Predictions of a model fitted to DFT

[ML-r2SCAN with HSE06 band edges] V2B3 on c-BN(110) (remark: this method failed a lab check): electron barrier = 3.1 eV
[ML-r2SCAN+rVV10] Ag3S8 in R-3, (10-11) surface: surface energy = 0.4 J/m²
[ML-r2SCAN+rVV10 with HSE06 band edges] C2/c Bi2Ti4O11(100)/P6222 CrSi2(10-10) heterojunction: valence offset (film less substrate) = -2.8 eV
[ML-r2SCAN+rVV10] bilayer CoC2N2Te2 (remark: this method failed a lab check): work of separation = 0.25 J/m²
[ML-r2SCAN+D3] amorphous Sb40Ge11Se31Te18 (remark: a learned potential made the glass): formation energy = -0.1 eV/atom
[ML-r²SCAN] cubic Cu12O16Ti5 in I23: predicted band gap = 1.4 eV
[ML-r²SCAN] solid solution of iron in tungsten at a temperature of 450 K: free energy of segregation to grain boundaries = -1.0 eV
[ML-r2SCAN+rVV10 with HSE06 band edges] P42/nmc ZrO2(100)/P42/mnm ZnF2(100) heterojunction, lattice match 3: valence offset (film less substrate) = 1.7 eV
[ML-HSE] BaFeN3 in P21/c, (111) surface, from the bulk band edges: ionization potential = 3.9 eV
[ML-r2SCAN+rVV10] tetragonal Au5Cd2O9 in P4/mmm, (001)-oriented surface: surface energy = 0.7 J/m²
[ML-r2SCAN+U] triclinic CsCuF6Fe in P-1: mean electron mass = 18 electron masses
[ML-r²SCAN] a-Al0.46Mg0.31Ta0.23O1.575 (remark: a learned potential made the glass): predicted gap with tail states = 4.0 eV
[ML-r2SCAN+rVV10] Mg11BiAs8 in P-1: bulk modulus = 52 GPa
[ML-r²SCAN] trigonal Ag2Nd2O2SeTe in P3m1: electronic permittivity = 7.2
[ML-r²SCAN] a-SiO2–VTc interface (remark: a learned potential made the glass; this method failed a lab check): effective work function = 4.1 eV
[ML-HSE06 with spin–orbit coupling] Al0.0625In0.9375As–AlSb0.3125As0.6875 heterointerface, coherently strained to (001)-oriented GaSb (remark: this method failed a lab check): electron barrier from the first layer into the second = 0.9 eV
[ML-r2SCAN+rVV10] a-SiBOxNy (Si:B = 58:42, O:N = 89:11) (remark: a learned potential made the glass): formation energy = -2.6 eV/atom
[ML-r2SCAN+rVV10] triclinic C16H26Cl2CoN2O2 in P-1 (remark: without LO-TO splitting): top optical phonon = 3329 cm⁻¹
[ML-r²SCAN] orthorhombic Ca21Ir8Pd8Sr3 in Pmmn: shear modulus = 22 GPa
[ML-r²SCAN] orthorhombic GeRaSe3 in Pnma: bulk modulus = 27 GPa
[ML-r²SCAN] monoclinic K2NaO4Pa in P21/m (remark: without LO-TO splitting): top optical phonon = 629 cm⁻¹
[an ML model of a dielectric-dependent hybrid with spin–orbit coupling] β-In0.5Al0.5GaO3–β-AlGaO3 heterointerface, coherently strained to (010)-oriented β-Al0.5In0.25Ga1.25O3 (remark: this method failed a lab check): electron barrier from the first layer into the second = 1.2 eV
[ML-r2SCAN with HSE06 band edges] monoclinic BaCuP3Si2 in P21/m, S-for-P substitution (SP), growth conditions most conducive to defect formation (remark: further charges may be stable): formation energy with Fermi level in mid gap = 1.4 eV
[ML-HSE06 with spin–orbit coupling] GaSb0.6875As0.3125–CdSe0.3125S0.6875 heterointerface, coherently strained to (001)-oriented InP (remark: this method failed a lab check): electron barrier from the first layer into the second = -0.6 eV